Predictions of a model fitted to DFT:

When gamma-WSr$_3$O$_6$ is calculated with ML-r²SCAN, the effective mass of holes is 8 mₑ.

We ran ML-r²SCAN on TaO$_2$H (#6) and found that its effective mass of holes is 1.3 mₑ.

When NpTlLiCl$_6$ (#163) is calculated with ML-r2SCAN+rVV10, the effective mass of holes is 5 mₑ.

We ran ML-r²SCAN on TiLaKOF$_6$ (#4) and found that its effective mass of holes is 17 mₑ.

We ran ML-r2SCAN, averaged at 300 K, over all directions on Cd$_3$Mg$_4$HfSi$_3$As$_6$N$_4$ (#14) and found that its average effective mass of holes is 0.4 mₑ.

When RuAg$_2$Cs$_2$O$_4$ (#4) is calculated with ML-r²SCAN, the effective mass of holes is 12 mₑ.

When NpRhYO$_6$ (#163) is calculated with ML-r²SCAN, the effective mass of holes is 5 mₑ.

When MgP2 (Pna21) is calculated with ML-r2SCAN+rVV10, the effective mass of holes is 1.1 mₑ.

We ran ML-r2SCAN+rVV10 on Ta$_3$TiCd$_3$TlO$_{14}$ (#166) and found that its effective mass of holes is 2.3 mₑ.

When WRuCrTaZr$_2$O$_{12}$ (#35) is calculated with ML-r2SCAN+U, the effective mass of holes is 5 mₑ.

When Cd$_5$HgTe$_2$Se$_4$ (#2) is calculated with ML-r2SCAN+rVV10, the effective mass of holes is 0.7 mₑ.

When Sn$_2$Ag$_2$CaK$_2$Sb$_2$Se$_{10}$ (#15) is calculated with ML-r2SCAN+rVV10, the effective mass of holes is 1.1 mₑ.

When C$_{27}$H$_{41}$NO$_8$S (#1) is calculated with ML-r2SCAN+rVV10, the effective mass of holes is 19 mₑ.

When GaCdAsTe (#41) (carriers: holes) is calculated with ML-HSE06 with spin-orbit coupling where it matters, averaged at 300 K, over all directions, the avg. m$_h$* at the HSE06 level is 0.31 mₑ.

When MnSn$_4$O$_{24}$P$_5$ (#65) is calculated with ML-r2SCAN+rVV10, the effective mass of holes is 7 mₑ.

When ScCrBr4Cl2 (Pc) is calculated with ML-r2SCAN+U+rVV10, the effective mass of holes is 3.0 mₑ.

We ran ML-r2SCAN+rVV10 on Fr2PaI6 (Fm-3m) and found that its effective mass of holes is 31 mₑ.

We ran ML-r²SCAN on Rb$_2$CdS$_2$O$_8$·2H$_2$O (#2) and found that its effective mass of holes is 9 mₑ.

We ran ML-r2SCAN+rVV10 on Ge$_2$H$_6$Pb$_{13}$Br$_{17}$F (#1) and found that its effective mass of holes is 1.8 mₑ.

When AgAl(SO4)2 (C2/m) is calculated with ML-r²SCAN, the effective mass of holes is 5 mₑ.

When Fr2KNa3P2 (P212121) is calculated with ML-r2SCAN+rVV10, the effective mass of holes is 2.7 mₑ.

When FeMg$_2$I$_6$ (#12) is calculated with ML-r2SCAN+U+rVV10, the effective mass of holes is 2.1 mₑ.

We ran ML-r2SCAN+rVV10 on SnGa$_2$Li$_2$Se$_6$ (#9) and found that its effective mass of holes is 1.1 mₑ.

When Ba3SrPa2O9 (C2) is calculated with ML-r²SCAN, the effective mass of holes is 2.5 mₑ.

We ran ML-r2SCAN+U+rVV10 on Ga2FeF10 (P63) and found that its effective mass of holes is 12 mₑ.

When Sn$_7$PdSr$_{16}$O$_{32}$ (#10) is calculated with ML-r²SCAN, the effective mass of holes is 6 mₑ.

When InSb$_3$Te$_6$ (#160) is calculated with ML-HSE06 + SOC, the effective mass of holes is 0.21 mₑ.

We ran ML-r2SCAN+rVV10 on Li$_2$SiAs$_2$ (#99) and found that its effective mass of holes is 0.5 mₑ.

When TcMgO$_4$F (#173) is calculated with ML-r2SCAN+rVV10, the effective mass of holes is 12 mₑ.

We ran ML-r2SCAN+U on Ca$_4$LuBaO$_7$ (#33) and found that its effective mass of holes is 5 mₑ.

We ran ML-r2SCAN+U+rVV10 on (SH4)2CrCl5·H2O (Pnma) and found that its effective mass of holes is 7 mₑ.

We ran ML-r2SCAN+rVV10 on TlNa$_{12}$KBr$_{16}$ (#12) and found that its effective mass of holes is 4 mₑ.